These calculated values have been blurred a little, so none is exact

monoclinic HfO2 (space group P21/c), N on O's site next to Sn on Hf's site by approximate HSE06 (remark: some electrons of N_O–Sn_Hf(-3) may be the host's own) -> (-3/-1) charge transition level above the VBM 4.99 eV